Values estimated by a neural network for real and hypothetical materials (not first-principles results):

| formula | space group | theory | predicted band gap [eV] |
|---|---|---|---|
| Li4CoNi2CuZn4 | #11 | ML-DFT-r2SCAN | 0.00 |
| Ni12ZnSi3 | #123 | ML-DFT-r2SCAN | 0.00 |